Surrogate-model predictions

Within ML-estimated HSE06, a nearest-neighbor Lu(Hf)–Niᵢ pair in polar orthorhombic HfO₂ [Pca2₁, orthorhombic] is found to have a pairing energy (EF at the CBM, energy cost of separating the pair) of 0.05 eV. Within ML-predicted HSE06, Sn on Al's site next to Ti on Al's site in α-Al2O3 [R-3c] is found to have a pairing energy (neutral defects, energy cost of separating the pair) of 0.56 eV. Within estimated HSE06, a nearest-neighbor Al(Si)–Y(Si) pair in beta-Si₃N₄ is found to have a pairing energy (Al(Si)× + Y(Si)• → (Al(Si)–Y(Si))•, energy cost of separating the pair) of 0.51 eV. Within ML-estimated HSE06, a nearest-neighbor C(Si)–Feᵢ pair in 4H-SiC [P6₃mc, hexagonal] is found to have a pairing energy (C(Si)× + Feᵢ•• → (C(Si)–Feᵢ)••, energy cost of separating the pair) of 1.75 eV. A nearest-neighbor Mo(In)–Crᵢ pair in bixbyite In₂O₃ [Ia3̄, cubic] was studied in ML-predicted HSE06, where its pairing energy (Fermi level at the host's own trapped hole's level, energy cost of separating the pair) equals -2.72 eV. A nearest-neighbor Se(N)–Se(N) pair in GaN was studied in ML-HSE06, where its pairing energy (Se(N)• + Se(N)• → (Se(N)–Se(N))••, energy cost of separating the pair) equals -0.44 eV. Within ML-predicted HSE06, Ge on Ga's site next to Si on In's site in InGaZnO4 [P2/m] (an ordered alloy) is found to have a pairing energy (Ge(Ga)• + Si(In)• → (Ge(Ga)–Si(In))••, energy cost of separating the pair) of -0.25 eV. Within ML-predicted HSE06, a nearest-neighbor Sn(Al)–Kᵢ pair in AlN is found to have a pairing energy (Sn(Al)• + Kᵢ• → (Sn(Al)–Kᵢ)••, energy cost of separating the pair) of -0.49 eV. Be on C's site next to interstitial K in C [Fd-3m] was studied in ML-estimated HSE06, where its pairing energy (Be(C)′′ + Kᵢ• → (Be(C)–Kᵢ)′, energy cost of separating the pair) equals 3.01 eV. Within estimated HSE06, a nearest-neighbor Lu(Ge)–Sb(Ge) pair in Ge is found to have a pairing energy (neutral defects, energy cost of separating the pair) of 1.26 eV. Within surrogate HSE06, a nearest-neighbor Sb(Ge)–Y(Ge) pair in rutile GeO₂ [P4₂/mnm, tetragonal] is found to have a pairing energy (Sb(Ge)• + Y(Ge)′ → (Sb(Ge)–Y(Ge))×, energy cost of separating the pair) of 0.43 eV. Within ML-estimated HSE06, a nearest-neighbor P(Si)–Sc(Ge) pair in zinc-blende Si₀.₅Ge₀.₅ [F4̄3m, cubic] (an ordered alloy) is found to have a pairing energy (EF at the VBM, energy cost of separating the pair) of 0.86 eV. Within ML-HSE06, Ca on La's site next to Hf on La's site in hexagonal La2O3 [P-3m1] is found to have a pairing energy (Ca(La)′ + Hf(La)′ → (Ca(La)–Hf(La))′′, energy cost of separating the pair) of 0.17 eV. Within estimated HSE06, a nearest-neighbor Ge(Si)–Te(O) pair in alpha-quartz SiO₂ is found to have a pairing energy (EF at midgap, energy cost of separating the pair) of 0.63 eV.